Machine-learning estimates, not calculations

bixbyite In2O3 [Ia-3, No. 206], vanadium in an interstitial position next to indium-site hafnium; ML-predicted HSE06; binding energy (positive if they attract) (Hf_In(+1) + vanadium_i(+1) → Hf_In–vanadium_i(+2)): -0.36 eV
Al1 N1, iron–beryllium complex (Fe(Al)–Be(Al)); ML-estimated HSE06; binding energy (positive if they attract) (between neutral defects): 0.29 eV
corundum Al2O3, interstitial rhenium (Re(i)) diffusion, triply positive; estimated r²SCAN; migration barrier: 3.94 eV
α-quartz SiO2 [P3221, No. 154], sulfur–phosphorus complex (S(O)–P(Si)); ML-estimated HSE06; binding energy (positive if they attract) (P_Si(+1) + S_O(+1) → P_Si–S_O(+2)): -1.28 eV
cubic diamond (C), hydrogen–silver complex (H(i)–Ag(C)); ML-estimated HSE06; binding energy (positive if they attract) (between neutral defects): 3.53 eV
baddeleyite-type HfO2, fluorine–bromine complex (F(i)–Br(O)); ML-HSE06 (remark: shallow levels aren't counted); transition level above valence band (0/-2): 5.38 eV
Ga1 N1, vacancy–antimony complex (V(N)–Sb(Ga)); estimated HSE06; binding energy (positive if they attract) (Sb_Ga(+2) + v_N(+1) → Sb_Ga–v_N(+3)): -0.32 eV
cubic Sc2O3 [Ia-3], As on O's site next to Ga on O's site; ML-predicted HSE06 (remark: shallow levels aren't counted); transition level above valence band (+1/0): 3.06 eV